Neural-network predictions for materials that may not exist (not first-principles results):

With ML-r2SCAN+U+rVV10, we obtain for Rb2TlCrBr6 [Fm-3m, no. 225] an electron effective mass of 1.9 mₑ.

Calculations on melt-quenched amorphous (MgO)0.532(Al2O3)0.19(SiO2)0.203(K2O)0.076 with ML-r2SCAN with HSE06's shift (remark: a learned potential made the glass; this method failed a lab check) yield a predicted optical band gap E_g from the Tauc plot of 5.0 eV.